Estimates, from a fitted model

# ML-estimated band gap [eV]; ML-estimated volume per atom [Å³]; ML-estimated formation enthalpy [eV/atom]
Ba3Ho2Cu2S2O5 is 3.0, 17.8, -2.72
MgH8N2O10 is 4.7, 9.5, -0.91
KSb3F10 is 5.2, 16.8, -2.52
TlSc5O8 is 4.4, 12.6, -3.54
BaAl2GeSe6 is 2.5, 27, -1.16
magnesium zinc antimonide (Mg2.7Zn0.3Sb2) is 0.78, 26, -0.45
Sr0.25Ca0.75SbO2N is 2.8, 16.1, -1.71
GaN0.9758S0.0242 is 3.3, 11.6, -0.73
Li6Cu(TeO5)2 is 2.8, 9.8, -1.83
SiSbS3 is 1.9, 24, -0.55
GdRhO3 is 1.7, 11.6, -2.45
Nd3BTeO9 is 4.1, 13.0, -3.00
Cs3Nb2AsS11 is 2.0, 28, -0.95
CoTe2O5 is 3.4, 14.7, -1.19
Na2H8I16O2F2 [P21/c] is 1.4, 28, -0.50
Na2Fe(SO4)2 is 3.4, 12.2, -1.86